Approximate values from a learned model for real and hypothetical materials

crystal & theory & remark & interfacial work of separation [J m⁻²] \\
\hline
2L-GeTe$_{2}$ & ML-r²SCAN+rVV10 & this method failed a lab check & 0.33 \\
bilayer ScSe3 & ML-r²SCAN+rVV10 & this method failed a lab check & 0.38 \\
2L-TaSe$_{2}$ & ML-r²SCAN+rVV10 & this method failed a lab check & 0.36 \\
bilayer AcSe3 & ML-r²SCAN+rVV10 & this method failed a lab check & 0.32 \\
2L-SbOBr & ML-r²SCAN+rVV10 & this method failed a lab check & 0.28 \\
2L-NbFeTe$_{2}$ & ML-r²SCAN+rVV10 & this method failed a lab check & 0.36 \\
2L-VAgAs$_{2}$S$_{6}$ & ML-r²SCAN+rVV10 & this method failed a lab check & 0.29 \\
TiCl$_{3}$ homobilayer (parent space group 151) & ML-r²SCAN+rVV10 & this method failed a lab check & 0.19 \\
bilayer TaOsTe4 & ML-r²SCAN+rVV10 & this method failed a lab check & 0.36 \\
2L-ThSe$_{2}$ & ML-r²SCAN+rVV10 & this method failed a lab check & 0.31 \\
2L-TaCl$_{2}$Br$_{2}$ & ML-r²SCAN+rVV10 & this method failed a lab check & 0.20 \\
bilayer WFeCl5 & ML-r²SCAN+rVV10 & this method failed a lab check & 0.21 \\